Neural-network predictions

[ML-DFT-r2SCAN] trigonal LuAu3In2 (P-3m1): formation energy per atom = -0.51 eV atom⁻¹
[ML-DFT-HSE06] orthorhombic Ba4B2ON4 (Cmce), (100) facet, from the bulk band edges: IP = 3.15 eV
[ML-DFT-r2SCAN] amorphous SiO2–HfO2 dielectric stack incorporating a layer of Nd–Sc–O with cation fractions of 50% Nd and 50% Sc (remark: a learned potential made the glass; this method failed a lab check; the HfO2 is largely crystalline): V_t shift = -0.381 V
[ML-DFT-r2SCAN] orthorhombic Sr3Si5 (Cmcm), (131) facet: surface formation energy = 0.67 J/m^2
[ML-DFT-r2SCAN] glassy Al0.48Si0.42Sr0.1O0.664N0.664 (remark: a learned potential made the glass): low-frequency dielectric constant = 9.1
[ML-DFT-r2SCAN] orthorhombic MnAl3In2Si6 (Cmm2): bulk modulus = 83 GPa
[ML-DFT-r2SCAN] orthorhombic SrRu2B2 (Fddd), (111) facet: electron work function = 2.65 eV
[ML-r²SCAN+U+rVV10] Cs2PuBr6 (P1): conduction-band effective mass = 18.5 m_0
[ML-DFT-r2SCAN] orthorhombic ScRh2 (Imma), Rh–Sc antisite pair, charge: 0: site-exchange energy for two neighboring atoms = 2.21 eV
[ML-DFT-r2SCAN] CuSiAg3PdS5 (C2/m): r2SCAN high-frequency relative permittivity = 9.2
[ML-r²SCAN+rVV10] TiGe20Te6PtS4 (P2/c): formation energy per atom = -0.18 eV atom⁻¹
[ML-DFT-r2SCAN] rhombohedral Ca3Zr5N8 (R-3m), (01-12) facet: r²SCAN adsorption energy of F = -2.12 eV